{"compound": "amorphous Hf0.51Mg0.2Ba0.17Y0.12O1.57", "method": "ML-r2SCAN+rVV10", "remark": "a learned potential made the glass", "formation energy [eV/atom]": -3.54}